Crystal & Symmetry & Method & Result \\
\hline
PbAg8O6 & R-3 & ML-HSE06 & ε∞ 6.57 \\
Sb3O4Br & P2/c & ML-r2SCAN & ε∞ 4.95 \\
Cu2BaGeTeS3 & P1 & ML-r2SCAN and r2SCAN+rVV10 & ε∞ 6.96 \\
CaKAs & P4/nmm & ML-r2SCAN and r2SCAN+rVV10 & ε∞ 5.23 \\
Ga3LiAs2Te2 & P-4m2 & ML-r2SCAN & ion-clamped dielectric constant (r²SCAN) 9.1 \\
Na2ZnP2O7 (sodium zinc diphosphate) & P-1 & ML-HSE06 & ε∞ 2.39 \\
InBP2 & I-42d & ML-r2SCAN & ε∞ 10.6 \\
GaLuO3 & R-3 & ML-r2SCAN & ion-clamped dielectric constant (r²SCAN) 4.04 \\
RbFeV2O7 & Fddd & ML-HSE06 & ε∞ 3.76 \\
LaRbS2 & R-3m & ML-HSE06 & ε∞ 4.21 \\
Cu5TmCa2Ge2S10 & P1 & ML-r2SCAN & ion-clamped dielectric constant (r²SCAN) 7.15 \\
Rb2Mg3H8 & C2/m & ML-HSE06 & ε∞ 2.95 \\
scheelite-type terbium chromate(V) & - & ML-HSE06 & ε∞ 4.53 \\
BaGaBiO3F2 & P6_3/m & ML-HSE06 & ε∞ 3.39 \\
NaNi2CoO4 & Cmmm & ML-r2SCAN+U and HSE06 & ε∞ 4.82 \\
SrAg2SiS4 & I222 & ML-r2SCAN and r2SCAN+rVV10 & ε∞ 5.78 \\